Lu2Sc3Zn6H7O3 (space group P3m1), (11-20) surface | ML-PBEsol | work function 3.6 eV
amorphous As₂₇Te₄₃Se₃₀ (at.%) | ML-HSE06 (remark: a learned potential made the glass) | predicted gap without tail states 1.5 eV
Rb₃In₂Sb₃ (space group #63), temperature: 300 | ML-r2SCAN | mean lattice thermal conductivity with one isotope of each element at 300 K by the Boltzmann equation in r2SCAN 0.7 W/(m K)
Ra2BiAmO6 (space group C2/m) | ML-r2SCAN | electron effective mass 2.2 electron masses